ML estimates (not simulated directly).

## Al5La3O14Si [No. 85]
ML-r2SCAN+rVV10 results
remark: without LO-TO splitting
highest phonon wavenumber at q = 0 (without LO–TO splitting): 984 cm-1

## SrGe2O5 [Cmce]
ML-r2SCAN meta-GGA results
bulk modulus B: 128 GPa

## CeNiB4 [I41/a]
ML-r2SCAN meta-GGA results
plasma frequency: 1.80 eV

## Cu(111) on MgF2(101) (rutile structure)
ML-r2SCAN+rVV10 results
remark: this method failed a lab check
work of separation (WoS): 0.49 J/m²

## eulytine (bismuth orthosilicate), Br interstitial
an ML model of the study of a defect (r2SCAN, against HSE06's band edges) results
remark: further charges may be stable
defect formation energy for a midgap Fermi level, minimized over the allowed atomic chemical potentials: 2.21 eV

## F5SrV [No. 15]
ML-r2SCAN+U results
electron band mass: 29 m_e

## F9LuMn2 [No. 20]
ML-HSE06 hybrid DFT results
ε_inf: 2.38

## AsCaSbZn2 [No. 123]
ML-r2SCAN meta-GGA results
remark: without LO-TO splitting
highest phonon wavenumber at q = 0 (without LO–TO splitting): 227 cm-1

## V3Sb(111) (Pm-3n)/MoS2(0001) (P6_3/mmc) interface
ML-r2SCAN+rVV10 with HSE06 band edges results
remark: this method failed a lab check
electron injection barrier: 0.69 eV

## AsS4Tm5 [No. 194]
ML-r2SCAN+rVV10 results
remark: 4f levels left out
estimated Eg: 0.00 eV

## CuPd(110) bonded to MgF2(100)
ML-r2SCAN+rVV10 results
remark: this method failed a lab check
work of separation (WoS): 0.39 J/m²

## monolayer SnS on Y(0001)
ML-r2SCAN+rVV10 with HSE06 band edges results
remark: this method failed a lab check
electron injection barrier: 0.91 eV

## Br4Cs2F2W [No. 12]
ML-r2SCAN meta-GGA results
shear elastic modulus: 5.4 GPa

## Fe2Si5Te2 [No. 63]
ML-r2SCAN meta-GGA results
E_f: -0.01 eV atom⁻¹

## melt-quenched amorphous Ta0.59Ti0.3Sc0.11O2.24
ML-r2SCAN+rVV10 results
remark: a learned potential made the glass
formation energy per atom: -3.18 eV atom⁻¹

## As4Ba3O2 [No. 15]
ML-GW (G0W0 from r2SCAN) results
estimated Eg: 1.54 eV

## melt-quenched amorphous Li0.57Si0.43O1.15
ML-r2SCAN meta-GGA results
remark: a learned potential made the glass
static dielectric constant: 6.44

## Au2Pt [No. 71]
ML-DFT (PBEsol) results
estimated Eg: 0.00 eV

## Lu3O4 [No. 14]
ML-r2SCAN meta-GGA results
remark: without LO-TO splitting
highest phonon wavenumber at q = 0 (without LO–TO splitting): 598 cm-1

## Cd2ZnTe3 [Imm2]
ML-r2SCAN+rVV10 results
E_f: -0.51 eV atom⁻¹

## K2Li3CuI9O27 [P-1]
ML-HSE06 hybrid DFT results
estimated Eg: 3.70 eV

## MgO10Te2V2 [No. 2], substitutional Li on the Mg site
an ML model of the study of a defect (r2SCAN, against HSE06's band edges) results
remark: further charges may be stable
defect formation energy for a midgap Fermi level, minimized over the allowed atomic chemical potentials: 0.46 eV

## CaMoO6Zn2 [No. 15], Ca vacancy hopping, ion charge: 2, path: the easiest
ML-HSE06 on a learned potential's paths results
activation barrier for hopping: 1.51 eV

## InP/Al0.875Ga0.125As0.5Sb0.5 heterojunction on Cd0.0625Mg0.9375Se(110)
ML-HSE06 + SOC results
remark: this method failed a lab check
hole barrier from InP into Al0.875Ga0.125As0.5Sb0.5: -0.46 eV